Machine-learning estimates, not calculations

- zinc-blende GaAs (space group F-43m), interstitial Be beside Si on the Ga site: ML-estimated HSE06 binding energy (positive if they attract) (Si_Ga(+1) + Be_i(+2) → Si_Ga–Be_i(+3)) -0.71 eV
- wurtzite ZnO (space group P63mc), Ca at a site normally held by Zn adjacent to one Mg atom in place of a host Zn atom: ML-predicted HSE06 binding energy (positive if they attract) (between neutral defects) -0.02 eV
- C (space group Fd-3m), N on C's site next to interstitial Cl: surrogate HSE06 binding energy (positive if they attract) (N_C(0) + Cl_i(0) → N_C–Cl_i(0)) 3.5 eV
- zinc-blende SiGe (space group F-43m), interstitial Li next to interstitial Na, an ordered alloy: estimated HSE06 binding energy (positive if they attract) (Li_i(+1) + Na_i(+1) + 2 e⁻ → Li_i–Na_i(0)) 0.13 eV
- monoclinic ZrO2 (space group P21/c), substitutional Sr on the Zr site immediately neighbouring one W atom in place of a host Zr atom: estimated HSE06 binding energy of the pair in charge state -1 0.65 eV
- zircon-type HfSiO4, Be substituting for Hf with Re on the Si sublattice as its nearest neighbour: ML-predicted HSE06 Fermi-level-dependent binding energy at the conduction band's bottom -1.11 eV
- InGaZnO4 (space group P2/m), N_O-Mn_i pair, an ordered alloy: surrogate HSE06 binding energy (positive if they attract) (between neutral defects) 1.53 eV
- alpha-quartz SiO2 (space group P3221), 1NN complex of the O interstitial with Sr substituting for Si: surrogate HSE06 neutral-state association energy 2.63 eV
- monoclinic HfO2 (space group P21/c), nearest-neighbour configuration of one N atom in place of a host O atom and substitutional Na on the Hf site: ML-predicted HSE06 binding energy (positive if they attract) (N_O(+1) + Na_Hf(-1) → N_O–Na_Hf(0)) 3.1 eV
- wurtzite AlN (space group P63mc), C on Al's site next to Mg on Al's site: ML-estimated HSE06 equilibrium binding energy at the valence band's top 0.79 eV
- Si-I, substitutional Se impurity neighboring vanadium at an interstitial site: surrogate HSE06 binding energy (positive if they attract) (Se_Si(0) + vanadium_i(+1) → Se_Si–vanadium_i(+1)) 1.23 eV
- diamond-cubic Ge (space group Fd-3m), Li_i interstitial beside a Li_i interstitial: ML-estimated HSE06 fixed-charge binding energy (q = +2) -0.24 eV
- rutile TiO2 (space group P42/mnm), Be on Ti's site next to Li on Ti's site: surrogate HSE06 neutral complex dissociation energy 1.04 eV
- wurtzite GaN (space group P63mc), beryllium interstitial next to an extra, interstitial oxygen atom: estimated HSE06 association energy for Be_i(+2) + O_i(0) → Be_i–O_i(+2) 0.81 eV
- zinc-blende AlAs, interstitial Fe atom as a nearest neighbour of an extra Cl atom between lattice sites: ML-estimated HSE06 binding energy of the pair in charge state -1 0.49 eV
- 3C-SiC, O atom at an interstitial site beside a Be interstitial: ML-estimated HSE06 binding energy of the neutral pair 0.99 eV